Q: What does ML-DFT-r2SCAN give for Ce2Ru3Si5 [Ibam]?
A: The states at the Fermi level is 0.493 per eV per atom.

Task: estimate the ML-DFT-r2SCAN result for Zr2Ti3Co2 [C2/m].
Answer: states at the Fermi level 0.97 per eV per atom

Q: What does ML-DFT-r2SCAN give for Sr3Ga2In3 [#63]?
A: The states at the Fermi level is 0.308 per eV per atom.

Q: What does ML-DFT-r2SCAN give for CaMg9Zn3 [#12]?
A: The states at the Fermi level is 0.357 per eV per atom.

Q: What does ML-DFT-r2SCAN give for NaRhPdSb [#129]?
A: The states at the Fermi level is 0.444 per eV per atom.

Q: What does ML-DFT-r2SCAN give for V2Ni6Rh [C2/m]?
A: The states at the Fermi level is 0.95 per eV per atom.

Q: What does ML-DFT-r2SCAN give for MgWNbTi2 [#119]?
A: The states at the Fermi level is 0.86 per eV per atom.

Task: estimate the ML-DFT-r2SCAN result for NaTiS2 (sodium titanium disulfide) [#166].
Answer: states at the Fermi level 0.283 per eV per atom

Task: estimate the ML-DFT-r2SCAN result for La2Zn10In6Ag4Ge3 [Pmmm].
Answer: states at the Fermi level 0.262 per eV per atom

Q: What does ML-r2SCAN+rVV10 give for Ba6MnO2 [C2/c]?
A: The states at the Fermi level is 0.562 per eV per atom.

Q: What does ML-r2SCAN+rVV10 give for V2NbTe4Sb2 [#156]?
A: The states at the Fermi level is 0.284 per eV per atom.

Task: estimate the ML-DFT-r2SCAN result for BaMgGaGe2 [I-4m2].
Answer: states at the Fermi level 0.364 per eV per atom

Task: estimate the ML-DFT-r2SCAN result for Sc2IrPt [#160].
Answer: states at the Fermi level 0.429 per eV per atom

Task: estimate the ML-DFT-r2SCAN result for BaB2As2 [#12].
Answer: states at the Fermi level 0.098 per eV per atom

Task: estimate the ML-DFT-r2SCAN result for Ti5TaPd8 [P4/mmm].
Answer: states at the Fermi level 0.72 per eV per atom

Task: estimate the ML-DFT-r2SCAN result for Sc6Sn2C [#225].
Answer: states at the Fermi level 0.711 per eV per atom

Q: What does ML-DFT-r2SCAN give for Sr2Ru3Al [P4/mmm]?
A: The states at the Fermi level is 0.710 per eV per atom.

Q: What does ML-DFT-r2SCAN give for LaZnSiGePd [#1]?
A: The states at the Fermi level is 0.277 per eV per atom.

Task: estimate the ML-DFT-r2SCAN result for AuAgSb4 [P21/c].
Answer: states at the Fermi level 0.440 per eV per atom

Q: What does ML-DFT-r2SCAN give for Zr6Zn3Sn2W [Cmmm]?
A: The states at the Fermi level is 0.593 per eV per atom.

Task: estimate the ML-DFT-r2SCAN result for Na2Hf3AgBN [#74].
Answer: states at the Fermi level 0.399 per eV per atom

Task: estimate the ML-DFT-r2SCAN result for Ni2AlGe3 [P63mc].
Answer: states at the Fermi level 0.264 per eV per atom

Task: estimate the ML-DFT-r2SCAN result for Sr2MgPt4Sc3 [#115].
Answer: states at the Fermi level 0.581 per eV per atom

Task: estimate the ML-DFT-r2SCAN result for Bi4Sb2Pd15 [C2/m].
Answer: states at the Fermi level 0.425 per eV per atom